Formula & Space group & Functional & Result \\
\hline
MgSr4Pd & No. 123 & ML-r2SCAN & elastic constant C13 13 GPa \\
Mn5Ge3 & No. 15 & ML-r2SCAN & solar absorptivity of the opaque material 45 % \\
Pm-3m Pd3Sn(110) on P63/mmc Dy(10-11) & - & ML-r2SCAN+rVV10 & contact potential difference 1.1 eV \\
MgBe2N2 & No. 166 & ML-r2SCAN, of the electrons alone, at long wavelengths & index of refraction 2.1 \\
Yb2ScTaO6 & No. 146 & ML-r2SCAN & effective mass of holes in the c direction 29 mₑ \\
TaHfIn2 & No. 123 & ML-r2SCAN & σ_abs/V for a small spherical nanoparticle in water at λ = 400–700 nm 14 μm²/μm³ \\
Mn2AlTe6 & No. 162 & ML-r2SCAN+rVV10 & unsigned degree of spin polarisation at EF 64 % \\
Y3Al4Si2 & P-62m & ML-r2SCAN & reflectivity for light of wavelength 633 nm 59 % \\
TaGa4Fe10Mo7 & No. 185 & ML-r2SCAN & interband contribution to ε2 at 2 eV 29 \\
SrCl2 & No. 58 & ML-r2SCAN+rVV10 shifted to the HSE06 gap & direct absorption coefficient at 589 nm 0 per μm \\
Y2Sc3Cu2Se7 & P-4m2 & ML-r2SCAN & N(EF) 0.31 per eV per atom \\
Nd4Rh2W2O11 & No. 164 & ML-r2SCAN + spin-orbit coupling & conduction-band spin splitting 0 meV \\